Estimates, from a fitted model

Columns: ML-estimated enthalpy of formation [eV per atom]; ML-estimated thermal conductivity κ [W m⁻¹ K⁻¹]; ML-estimated Young modulus [gigapascals]; ML-estimated incompressibility [gigapascals]; ML-estimated Debye temperature θ_D [K]
GaFeRu2 = -0.21 20.8 230 230 378
RhGdO3 = -2.45 4.78 200 190 414
BeSc3Cl11 = -2.24 1.59 25 17 223
BaFe2S2.74Te0.02Se0.2 (Cmcm) = -1.20 1.51 53 44 249
Mn4TmSi2 = -0.46 4.92 190 120 443
PdN2 = 0.36 60 190 130 421
CsAuBr4 (P21/c) = -0.88 0.384 12 11 98.6
Mo6LaSe8 = -0.83 1.43 90 73 255